Surrogate-model predictions for materials that may not exist.

* TaNi2(001) (I4/mmm)/B6O(01-12) (R-3m) interface: ML-r2SCAN+rVV10 (remark: this method failed a lab check) work of separation 3.9 J/m²